Surrogate-model predictions

Task: estimate the ML-r2SCAN+rVV10 result for a film of Pt(001) on NiGe(111) (remark: this method has passed no lab check, and failed one on pairs that react).
Answer: work of separation 3.99 J m⁻²

Q: What does ML-r2SCAN+rVV10 give for I4/mmm Tb2O2Te(101) on P63/mmc TlInS2(0001)?
A: The work of separation is 0.63 J m⁻².

Q: What does ML-r2SCAN+rVV10 give for the Ir2P(111) [Fm-3m]/Ti2O(01-11) [P-3m1] interface?
A: The work of separation is 3.9 J m⁻².

Q: What does ML-r2SCAN+rVV10 give for the CrB4(101) [Pnnm]/CaHBr(001) [P4/nmm] interface (remark: this method failed a lab check: work of separation)?
A: The work of separation is 0.44 J m⁻².

Q: What does ML-r2SCAN+rVV10 give for a film of Pb(111) on Mo5Si3(101) (remark: this method has passed no lab check, and failed one on pairs that react)?
A: The work of separation is 1.9 J m⁻².

Q: What does ML-r2SCAN+rVV10 give for the MgPd(110) [Pm-3m]/TbZn(110) [Pm-3m] interface?
A: The work of separation is 2.28 J m⁻².

Task: estimate the ML-r2SCAN+rVV10 result for the La2BiO2(101) [I4/mmm]/BiVO4(110) [C2/c] interface (remark: this method failed a lab check: work of separation).
Answer: work of separation 1.3 J m⁻²

Q: What does ML-r2SCAN+rVV10 give for the Cd(10-10) [P63/mmc]/WTe2(001) [Pmn21] interface?
A: The work of separation is 0.47 J m⁻².

Q: What does ML-r2SCAN+rVV10 give for the PtSn(10-10) [P63/mmc]/CuBr(100) [F-43m] interface (remark: this method failed a lab check: work of separation)?
A: The work of separation is 0.87 J m⁻².

Q: What does ML-r2SCAN+rVV10 give for the TiRe(110) [Pm-3m]/Dy(10-10) [P63/mmc] interface?
A: The work of separation is 3.34 J m⁻².

Q: What does ML-r2SCAN+rVV10 give for Fe(110) on PtCoO2(01−12) (delafossite structure) (remark: this method has passed no lab check, and failed one on pairs that react)?
A: The work of separation is 3.41 J m⁻².

Q: What does ML-r2SCAN+rVV10 give for Cmcm NiB(110) on Cmcm TiSi2(021)?
A: The work of separation is 3.29 J m⁻².

Q: What does ML-r2SCAN+rVV10 give for the V3B4(001) [Immm]/Ba2ZrO4(001) [I4/mmm] interface (remark: this method failed a lab check: work of separation)?
A: The work of separation is 1.61 J m⁻².

Task: estimate the ML-r2SCAN+rVV10 result for the BaO2(001) [I4/mmm]/BiGaO3(001) [Pcca] interface.
Answer: work of separation 0.64 J m⁻²

Q: What does ML-r2SCAN+rVV10 give for Ce(001) on MoO3(100) (molybdite structure) (remark: this method failed a lab check: a work of adhesion's change between two substrates)?
A: The work of separation is 4.69 J m⁻².

Task: estimate the ML-r2SCAN+rVV10 result for the NiS(11-20) [R3m]/BaTe2(112) [I4/mcm] interface (remark: this method failed a lab check: work of separation).
Answer: work of separation 0.7 J m⁻²

Task: estimate the ML-r2SCAN+rVV10 result for the Ni3Sn4(001) [C2/m]/V3Si(100) [Pm-3n] interface.
Answer: work of separation 2.96 J m⁻²

Q: What does ML-r2SCAN+rVV10 give for the Nb3Au(110) [Pm-3n]/TaB(001) [Cmcm] interface?
A: The work of separation is 5.05 J m⁻².

Task: estimate the ML-r2SCAN+rVV10 result for the NbAu2(10-10) [P6/mmm]/Bi2Ru2O7(111) [Fd-3m] interface.
Answer: work of separation 4.13 J m⁻²

Task: estimate the ML-r2SCAN+rVV10 result for P63/mmc Nd(0001) on Fm-3m HoTe(100).
Answer: work of separation 1.44 J m⁻²

Q: What does ML-r2SCAN+rVV10 give for F-43m VFeSb(110) on Cmcm BaPdS2(110)?
A: The work of separation is 1.25 J m⁻².

Q: What does ML-r2SCAN+rVV10 give for the La(100) [Fm-3m]/Mo(110) [Im-3m] interface?
A: The work of separation is 3.02 J m⁻².

Q: What does ML-r2SCAN+rVV10 give for the Ti2AlC(0001) [P63/mmc]/CaMg2Bi2(0001) [P-3m1] interface (remark: this method failed a lab check: work of separation)?
A: The work of separation is 2.29 J m⁻².

Task: estimate the ML-r2SCAN+rVV10 result for Pm-3m UO3(100) on I4mm Pb2ZrTiO6(110) [perovskite (100)].
Answer: work of separation 1.13 J m⁻²